Surrogate-model predictions

{"formula": "cubic LaPb3(100) deposited on rhombohedral Sr2NI(0001)", "xc": "estimated r2SCAN+rVV10", "remark": "this method failed a lab check: work of separation", "work of separation W_sep [J m-2]": 0.38}
{"formula": "P42/mnm IrO2(110) on Fm-3m Ir(110)", "xc": "estimated r2SCAN+rVV10", "work of separation W_sep [J m-2]": 2.84}